Task: estimate the ML-r²SCAN result for the (21$\bar{3}$4) facet of rhombohedral barium iridium oxide (Ba$_{3}$IrO$_{6}$) (R$\bar{3}$, no. 148).
Answer: r²SCAN adsorption energy of H -1.4 eV

Q: What does ML-r²SCAN give for Al$_{4}$Ga$_{3}$Li$_{2}$RbS$_{12}$ (No. 4)?
A: The incompressibility is 33 GPa.

Task: estimate the ML-r2SCAN+rVV10 result for Ag (001) in contact with Mo$_{2}$N (101) (remark: this method failed a lab check).
Answer: reversible work per unit area to separate the interface into two free surfaces 2.1 J m⁻²

Q: What does ML-r²SCAN give for Ca6Ge2NF (Fm-3m)?
A: The valence-band hole effective mass is 0.15 m_e.

Q: What does ML-r2SCAN+rVV10 with HSE06 band edges give for the CuZn (110)–1L-MoSi$_{2}$N$_{4}$ interface (remark: this method failed a lab check)?
A: The Schottky barrier to the conduction band is 0.9 eV.

Q: What does ML-r2SCAN with HSE06's shift give for amorphous Si55Ge13Se32 (remark: a learned potential made the glass; this method failed a lab check)?
A: The estimated Tauc band gap is 1.3 eV.

Q: What does ML-r²SCAN give for hexagonal NaNi$_{4}$Ge$_{2}$S (P6$_{3}$/mmc, no. 194)?
A: The shear modulus G is 39 GPa.

Q: What does ML-r²SCAN give for the (010) facet of monoclinic Y$_{4}$Bi$_{2}$Br$_{2}$O (C2/m, no. 12)?
A: The surface formation energy is 0.5 J m⁻².

Task: estimate the ML-r2SCAN with HSE06 band edges result for a zinc-on-calcium antisite defect in orthorhombic calcium zinc oxide (Ca$_{2}$ZnO$_{3}$) (Cmc2$_{1}$, no. 36) (at the allowed chemical potentials that minimize its formation energy) (remark: further charges may be stable).
Answer: E$_{form}$ (E$_{F}$ at midgap) 0.1 eV

Task: estimate the ML-r²SCAN result for LaRh$_{2}$ on a β-Ga$_{2}$O$_{3}$ (001) substrate.
Answer: interface energy -1.3 J m⁻²

Q: What does ML-r2SCAN+rVV10 give for Na3TaSe4 (Cmm2)?
A: The incompressibility is 20 GPa.

Q: What does ML-r²SCAN give for NdTaO4 (P21/c) (at 300 K)?
A: The lattice thermal conductivity κ$_{pure}$ of isotopically pure material is 2.8 W/m·K.

Q: What does ML-r²SCAN give for orthorhombic Ba$_{2}$Sr$_{7}$Mn$_{3}$Cu$_{15}$Sn$_{6}$ (Amm2, no. 38)?
A: The incompressibility is 49 GPa.

Task: estimate the ML-r2SCAN with HSE06 band edges result for an erbium-for-silver substitution in rhombohedral silver gallate (R$\bar{3}$m, no. 166) (remark: further charges may be stable; 4f levels left out).
Answer: trap level E$_{t}$ − E$_{v}$ (+/0) 2.0 eV

Task: estimate the ML-r²SCAN result for cubic Ba-Mg-Au-Ga compound Ba$_{3}$Mg$_{2}$Au$_{4}$Ga$_{2}$ (I$\bar{4}$3m, no. 217).
Answer: Drude plasma frequency 2.8 eV

Task: estimate the ML-r2SCAN+rVV10 result for (TiO$_{2}$)$_{0.6}$(BaO)$_{0.4}$ glass (remark: a learned potential made the glass).
Answer: Young's modulus E 67 GPa

Task: estimate the ML-r2SCAN with HSE06 band edges result for a hydrogen monovacancy in triclinic C$_{12}$H$_{28}$N$_{4}$O$_{2}$P$_{2}$ (P$\bar{1}$, no. 2) (at the allowed chemical potentials that minimize its formation energy) (remark: further charges may be stable).
Answer: E$_{form}$ (E$_{F}$ at midgap) 1.5 eV

Q: What does ML-r²SCAN give for Mg in Al at 550 K?
A: The grain boundary segregation free energy is -0.3 eV.

Task: estimate the ML-r²SCAN result for orthorhombic KGe$_{3}$As$_{3}$ (Pbam, no. 55).
Answer: estimated band gap E$_{g}$ 1.1 eV

Q: What does an ML model of a dielectric-dependent hybrid + spin-orbit coupling give for the β-AlGaO$_{3}$–β-(Al$_{0.625}$Y$_{0.375}$)$_{2}$O$_{3}$ heterointerface on a (001) β-In$_{0.25}$Ga$_{1.75}$O$_{3}$ substrate (remark: this method failed a lab check)?
A: The valence band discontinuity ΔE$_{v}$ (positive if higher in the first layer) is 0.2 eV.

Task: estimate the ML-r²SCAN result for monoclinic InAsP$_{2}$S$_{2}$ (C2, no. 5).
Answer: incompressibility 25 GPa

Task: estimate the ML-r2SCAN+rVV10 result for monoclinic Ni$_{3}$Sn$_{4}$ (100) grown on trigonal Ti$_{2}$O (10$\bar{1}$0) (remark: this method failed a lab check).
Answer: work per unit area to separate the interface into two free surfaces 3.8 J m⁻²

Task: estimate the ML-HSE06 + spin-orbit coupling result for the In$_{0.5}$Ga$_{0.5}$As$_{0.9375}$Sb$_{0.0625}$–InGaAs (43.75% In) heterointerface on a (110) MgS substrate (remark: this method failed a lab check).
Answer: conduction band discontinuity ΔE$_{c}$ (positive if higher in the second layer) 0.0 eV

Task: estimate the ML-r²SCAN result for monoclinic Cu-Au-Sn compound Cu$_{3}$Au$_{2}$Sn$_{2}$ (C2/m, no. 12).
Answer: Drude plasma frequency 6.6 eV